Machine-learning estimates, not calculations

At the ML-predicted r2SCAN level, Be migration by the vacancy mechanism in CdTe (F-43m) (zinc-blende, on Cd's site, paired with a vacancy of Cd, charge -2) shows a kinetic barrier to long-range diffusion of 1.41 eV.
At the ML-predicted HSE06 level, the +2 state of Be on C moving with a neighbouring V_C in C (diamond-cubic) shows a migration barrier of 5.18 eV.
At the ML-r2SCAN level, migration of interstitial zinc in SiC (F-43m) (3C, charge 0) shows a long-range migration barrier of 1.49 eV.